These calculated values have been blurred a little, so none is exact.

The hole barrier from the first layer into the second obtained with approximate HSE06+SOC for a Zn0.3125Mg0.6875S0.8125Se0.1875/MgSSe (Se fraction 0.0625) heterostructure, pseudomorphic on Zn0.9375Cd0.0625Se(001) is 0.20 eV.
We report the approximate r²SCAN+rVV10 with HSE06 band edges hole barrier from the lower sheet into the upper for a vertical WS2/PbI2 heterostructure of monolayers (remark: this method failed a lab check: barrier for holes) as about -1.2 eV.
The value we adopt for the approximate DFT-r2SCAN transition level above valence band (+1/-2) of V(O)–V(Ti) in anatase titanium dioxide (I41/amd, #141) (remark: the host may rearrange around v_O–v_Ti(+1)) is about 0.70 eV.
With approximate DFT-r2SCAN, the lowest energy found relative to the nearest pair (charge -2, 3.56 Å apart) for Ca(Al)–N(O) in α-aluminum oxide (R-3c, #167) is about -0.55 eV.
At the approximate DFT-r2SCAN level, the migration barrier (along [0 0 1]) for migration of the Fe interstitial in zircon-type ZrSiO4 (+3 charge state, unpaired electrons: 5) is about 0.75 eV.
Evaluating the transition level above valence band (-1/-3) for Ba(Hf)–In(Hf) in monoclinic hafnia (remark: the host may rearrange around Ba_Hf–In_Hf(-1)) with approximate DFT-HSE06 gives about 1.77 eV.
Density functional theory with approximate DFT-r2SCAN puts the transition level above valence band (-1/-2) for Be(Al)–C(N) in w-aluminum nitride at about 2.68 eV.
[approximate DFT-HSE06] The migration barrier (within the (-1 0 2) plane) for migration of the Mg interstitial in monoclinic hafnia (+2 charge state) is 2.7 eV.
If approximate DFT-HSE06 is used for Al(Si)–Cr(i) in silicon-I, the resulting binding energy (positive if they attract) (Fermi level at the valence band's top) is about 0.67 eV.
The transition level below conduction band (-1/-2) that approximate DFT-HSE06 assigns to F(O)–V(O) in alpha-beryllium oxide (remark: F_O–v_O(-2) has rearranged away from the named sites) is 1.54 eV.
The free energy of segregation to grain boundaries that approximate DFT-r2SCAN assigns to S-doped Ru at 650 K is about -1.63 eV.
